# Values estimated by a neural network for possibly hypothetical materials (not simulated directly)

When monoclinic RbHB2P2O9 (space group #14) is calculated with ML-r2SCAN meta-GGA, the hole mass is 16.3 m_e. When F-43m ZnSe(110) on C2/m CuAl(001) is calculated with ML-r2SCAN+rVV10 (remark: this method failed a lab check), the work of separation is 1.18 J/m². When orthorhombic silver zinc phosphate (AgZnPO4) (space group #74) is calculated with ML-HSE06 hybrid DFT, the predicted band gap is 3.32 eV. When orthorhombic Cu3AlAs2 (space group #63) is calculated with ML-r2SCAN meta-GGA, the bulk modulus is 99 GPa.